| Crystal | Space group | System | Theory | Ionization energy [eV] |
|---|---|---|---|---|
| (100)-oriented Mn8Ni5O29 surface | Pma2, no. 28 | - | ML-r2SCAN | 7.1 |
| cadmium sulphide (CdS) | I432, no. 211 | (100) slab | ML-r2SCAN+rVV10 | 6.1 |
| (010)-oriented Tl2LaCeS4 surface | P2/m, no. 10 | - | ML-r2SCAN+rVV10 | 3.6 |
| (01-18)-oriented K3La3ZrS8 surface | R-3m, no. 166 | - | ML-r2SCAN+rVV10 | 5.0 |
| (101)-oriented Zr3TeO8 surface | P1, no. 1 | - | ML-r2SCAN | 6.2 |
| (211)-oriented BaSrRe2N6 surface | Fm-3m, no. 225 | - | ML-r2SCAN | 4.8 |
| (010)-oriented Ga2Sn2Se5 surface | Pna2_1, no. 33 | - | ML-r2SCAN+rVV10 | 5.4 |
| Sr2TiVO6 | I4/mmm | (102) surface | ML-r2SCAN+U | 4.5 |